ML-HSE06 with spin–orbit coupling predicts that Zn0.625Cd0.375Se/Zn0.4375Cd0.3125Mg0.25Se, (001) orientation, at the in-plane lattice constant of InP (remark: this method failed a lab check) has a ΔEc (Zn0.4375Cd0.3125Mg0.25Se relative to Zn0.625Cd0.375Se) of 0.16 eV.

ML-HSE06 with spin–orbit coupling gives CdSe/Zn0.4375Cd0.5625Se0.1875Te0.8125, (110) orientation, at the in-plane lattice constant of InP (remark: this method failed a lab check) a ΔEc (Zn0.4375Cd0.5625Se0.1875Te0.8125 relative to CdSe) of 0.80 eV.

ML-HSE06 with spin–orbit coupling gives In0.375Al0.625Sb/In0.4375Al0.5625As0.125Sb0.875, (001) orientation, at the in-plane lattice constant of In0.8125Al0.1875Sb (remark: this method failed a lab check) a ΔEc (In0.4375Al0.5625As0.125Sb0.875 relative to In0.375Al0.625Sb) of -0.22 eV.

ML-HSE06 with spin–orbit coupling predicts that In0.875Ga0.125As/Al0.875Ga0.125Sb on InP(001) (remark: this method failed a lab check) has a ΔEc (Al0.875Ga0.125Sb relative to In0.875Ga0.125As) of 1.02 eV.

ML-HSE06 with spin–orbit coupling predicts that In0.1875Al0.125Ga0.6875As/AlAs0.6875P0.3125, (110) orientation, at the in-plane lattice constant of GaAs (remark: this method failed a lab check) has a ΔEc (AlAs0.6875P0.3125 relative to In0.1875Al0.125Ga0.6875As) of 0.03 eV.

ML-HSE06 with spin–orbit coupling predicts that In0.125Al0.875N/GaN on Al0.6875Ga0.3125N(10−10) (remark: this method failed a lab check) has a ΔEc (GaN relative to In0.125Al0.875N) of -0.48 eV.

ML-HSE06 with spin–orbit coupling predicts that Hg0.5Mg0.5S/In0.3125Ga0.6875P, (001) orientation, at the in-plane lattice constant of AlP (remark: this method failed a lab check) has a ΔEc (In0.3125Ga0.6875P relative to Hg0.5Mg0.5S) of 0.89 eV.

ML-HSE06 with spin–orbit coupling predicts that In0.875Ga0.125As/ZnTe, (110) orientation, at the in-plane lattice constant of GaSb (remark: this method failed a lab check) has a ΔEc (ZnTe relative to In0.875Ga0.125As) of 1.62 eV.

ML-HSE06 with spin–orbit coupling predicts that ZnO/In0.1875Al0.75Ga0.0625N, (0001) orientation, at the in-plane lattice constant of ZnO (remark: this method failed a lab check) has a ΔEc (In0.1875Al0.75Ga0.0625N relative to ZnO) of 0.67 eV.

ML-HSE06 with spin–orbit coupling predicts that AlAs0.0625Sb0.9375/AlAs0.125Sb0.875, (001) orientation, at the in-plane lattice constant of GaAs (remark: this method failed a lab check) has a ΔEc (AlAs0.125Sb0.875 relative to AlAs0.0625Sb0.9375) of 0.02 eV.

ML-HSE06 with spin–orbit coupling predicts that In0.0625Ga0.9375As0.5Sb0.5/Al0.9375Ga0.0625As0.875P0.125, (001) orientation, at the in-plane lattice constant of GaAs (remark: this method failed a lab check) has a ΔEc (Al0.9375Ga0.0625As0.875P0.125 relative to In0.0625Ga0.9375As0.5Sb0.5) of -0.09 eV.

ML-HSE06 with spin–orbit coupling gives Al0.375Ga0.625As/In0.1875Ga0.8125As on InP(001) (remark: this method failed a lab check) a ΔEc (In0.1875Ga0.8125As relative to Al0.375Ga0.625As) of -0.47 eV.

ML-HSE06 with spin–orbit coupling gives AlAs/Al0.25Ga0.75As0.8125Sb0.1875, (001) orientation, at the in-plane lattice constant of AlAs0.8125Sb0.1875 (remark: this method failed a lab check) a ΔEc (Al0.25Ga0.75As0.8125Sb0.1875 relative to AlAs) of 0.02 eV.

ML-HSE06 with spin–orbit coupling gives In0.75Ga0.25As/Al0.625Ga0.375As0.4375Sb0.5625, (001) orientation, at the in-plane lattice constant of In0.125Al0.875Sb (remark: this method failed a lab check) a ΔEc (Al0.625Ga0.375As0.4375Sb0.5625 relative to In0.75Ga0.25As) of 1.06 eV.

ML-HSE06 with spin–orbit coupling gives Ge/MgS0.5Se0.375Te0.125 on MgS0.5Se0.375Te0.125(001) (remark: this method failed a lab check) a ΔEc (MgS0.5Se0.375Te0.125 relative to Ge) of 0.72 eV.

ML-HSE06 with spin–orbit coupling predicts that In0.375Ga0.625As/In0.8125Al0.1875P on In0.375Al0.625As(001) (remark: this method failed a lab check) has a ΔEc (In0.8125Al0.1875P relative to In0.375Ga0.625As) of 0.53 eV.

ML-HSE06 with spin–orbit coupling predicts that In0.375Al0.5Ga0.125N/In0.125Al0.3125Ga0.5625N, (0001) orientation, at the in-plane lattice constant of AlN (remark: this method failed a lab check) has a ΔEc (In0.125Al0.3125Ga0.5625N relative to In0.375Al0.5Ga0.125N) of 0.53 eV.

ML-HSE06 with spin–orbit coupling predicts that Zn0.5625Cd0.4375S/Hg0.4375Zn0.4375Cd0.125S, (001) orientation, at the in-plane lattice constant of GaSb (remark: this method failed a lab check) has a ΔEc (Hg0.4375Zn0.4375Cd0.125S relative to Zn0.5625Cd0.4375S) of -0.61 eV.

ML-HSE06 with spin–orbit coupling predicts that ZnSe0.5625Te0.4375/Al0.75Ga0.25As0.875P0.125 on Ge(110) (remark: this method failed a lab check) has a ΔEc (Al0.75Ga0.25As0.875P0.125 relative to ZnSe0.5625Te0.4375) of -0.09 eV.

ML-HSE06 with spin–orbit coupling predicts that Al0.5625Ga0.4375As0.5P0.5/GaP on GaAs(001) (remark: this method failed a lab check) has a ΔEc (GaP relative to Al0.5625Ga0.4375As0.5P0.5) of -0.07 eV.

ML-HSE06 with spin–orbit coupling predicts that GaP/Si0.34375Ge0.625Sn0.03125 on GaP(001) (remark: this method failed a lab check) has a ΔEc (Si0.34375Ge0.625Sn0.03125 relative to GaP) of -0.40 eV.

ML-HSE06 with spin–orbit coupling gives CdTe/Cd0.8125Mg0.1875Se0.25Te0.75, (001) orientation, at the in-plane lattice constant of CdTe (remark: this method failed a lab check) a ΔEc (Cd0.8125Mg0.1875Se0.25Te0.75 relative to CdTe) of -0.07 eV.

ML-HSE06 with spin–orbit coupling predicts that In0.5Al0.125Ga0.375As/In0.5Al0.5As0.75P0.25 on In0.375Al0.625As(001) (remark: this method failed a lab check) has a ΔEc (In0.5Al0.5As0.75P0.25 relative to In0.5Al0.125Ga0.375As) of 0.51 eV.

ML-HSE06 with spin–orbit coupling predicts that Hg0.3125Mg0.6875S0.5625Te0.4375/CdS0.5Se0.5, (001) orientation, at the in-plane lattice constant of GaAs (remark: this method failed a lab check) has a ΔEc (CdS0.5Se0.5 relative to Hg0.3125Mg0.6875S0.5625Te0.4375) of -0.48 eV.

ML-HSE06 with spin–orbit coupling gives Mg0.25Zn0.75O/Al0.0625Ga0.9375N, (0001) orientation, at the in-plane lattice constant of GaN (remark: this method failed a lab check) a ΔEc (Al0.0625Ga0.9375N relative to Mg0.25Zn0.75O) of 0.08 eV.

ML-HSE06 with spin–orbit coupling predicts that Zn0.3125Cd0.6875S/In0.125Ga0.875As0.875Sb0.125, (001) orientation, at the in-plane lattice constant of GaAs (remark: this method failed a lab check) has a ΔEc (In0.125Ga0.875As0.875Sb0.125 relative to Zn0.3125Cd0.6875S) of 0.22 eV.

ML-HSE06 with spin–orbit coupling gives ZnSe/In0.0625Al0.9375As0.9375Sb0.0625, (001) orientation, at the in-plane lattice constant of In0.125Al0.875Sb (remark: this method failed a lab check) a ΔEc (In0.0625Al0.9375As0.9375Sb0.0625 relative to ZnSe) of 0.33 eV.

ML-HSE06 with spin–orbit coupling gives InAs0.0625P0.9375/In0.4375Al0.0625Ga0.5P, (001) orientation, at the in-plane lattice constant of GaAs (remark: this method failed a lab check) a ΔEc (In0.4375Al0.0625Ga0.5P relative to InAs0.0625P0.9375) of 0.44 eV.

ML-HSE06 with spin–orbit coupling predicts that GaAs/In0.5Al0.5As0.875Sb0.125 on InP(001) (remark: this method failed a lab check) has a ΔEc (In0.5Al0.5As0.875Sb0.125 relative to GaAs) of 0.27 eV.

ML-HSE06 with spin–orbit coupling predicts that Ge/InP, (001) orientation, at the in-plane lattice constant of In0.25Al0.75As (remark: this method failed a lab check) has a ΔEc (InP relative to Ge) of 0.07 eV.

ML-HSE06 with spin–orbit coupling gives In0.375Al0.4375Ga0.1875As0.5625Sb0.4375/InP0.6875Sb0.3125, (001) orientation, at the in-plane lattice constant of InP (remark: this method failed a lab check) a ΔEc (InP0.6875Sb0.3125 relative to In0.375Al0.4375Ga0.1875As0.5625Sb0.4375) of -0.46 eV.

ML-HSE06 with spin–orbit coupling gives Ge0.96875Sn0.03125/Hg0.375Mg0.625S0.4375Se0.5625 on InP(001) (remark: this method failed a lab check) a ΔEc (Hg0.375Mg0.625S0.4375Se0.5625 relative to Ge0.96875Sn0.03125) of 0.05 eV.